crystal; symmetry; functional; Ranganathan–Ostoja-Starzewski anisotropy index
Al2Ge2O7; C2/m; ML-DFT-r2SCAN; 0.7